Estimates, from a fitted model

For each compound: ML-estimated Youngs modulus [GPa]; ML-estimated shear modulus μ [GPa]; ML-estimated melting point [K]; ML-estimated volume per atom [Å³]
Mg₃In₆As₁₀Ga₂ | 71 28.3 1207 26
hexagonal Ba₃Ru(CN)₃ (space group P6₃/m) | 53 20.6 1379 21
orthorhombic silver iron vanadium oxide AgFeVO₄ (space group Pnma) | 101 37.8 1321 12.0
Pd-Au compound Pd₁.₈₁Au₂.₁₉ | 121 42.3 1411 15.9
SrB₂C₂ | 206 85 2350 11.7
Ti-In compound Ti₀.₈₆In₀.₁₄ | 127 47.7 1642 17.9
orthorhombic Ce-Fe-Ga-Ru compound Ce₀.₀₇₆₉Fe₀.₄₀₇₇Ga₀.₄₇₄₂Ru₀.₀₄₁₂ (space group Immm) | 164 62 1347 14.8
PPt₃ | 134 48.4 1361 14.7
Sc-Al-Sn compound ScAl₂.₇Sn₀.₃ | 142 58 1566 17.9
dysprosium niobium tantalum oxide Dy₃Nb₀.₃₆Ta₀.₆₄O₇ | 203 81 2388 13.3
Be3Zn6Bi2Se12 | 61 23.4 1293 23
molybdenum chloride Mo₂Cl | 94 35.7 1455 17.4
GaBMo | 325 131 1813 11.9
Ti₃Zr₂C₃Li₂ | 156 63 1878 14.3
lanthanum thulium niobium oxide La₀.₂Tm₂.₈NbO₇ | 199 79 2317 13.0
PrMnZnN | 135 52 1451 16.1
cerium titanium arsenide CeTiAs | 101 38.7 1937 22
Zn₂SiCl₂O₁₁ | 54 21.3 664 13.0
Nb-Ni-Sn compound NbNiSn | 173 64 1543 17.2
cesium lithium selenide CsLiSe | 30.6 12.5 1061 29
titanium tantalum carbide Ti₀.₁₅Ta₀.₈₅C | 530 225 3753 10.9
tungsten germanide WGe | 294 119 1987 15.2
orthorhombic Mn₂SeB₄ (space group Immm) | 269 112 1843 9.7
gadolinium aluminum carbide Gd₂AlC | 105 42.8 1688 22
H₈Cl₅C₉N₂ | 11.4 4.50 403 13.5
aluminum palladium iron selenide Al₂.₉₂₈₅Pd₂.₀₄₉₅Fe₀.₀₁₆₅Se₀.₀₀₅₅ | 185 69 1554 15.5
Nb2.25Mn0.75 | 171 61 1956 16.5
titanium tantalum oxide Ti₀.₉Ta₀.₁O₂ | 237 90 1963 10.8
Mn-Al-Co compound Mn₂AlCo₂ | 218 85 1515 12.2
Te4SnSi3 | 39.6 15.5 831 29
Mn3GaNi2 | 165 63 1344 13.1
Cr-Rh-Ni compound CrRhNi | 251 96 1642 12.5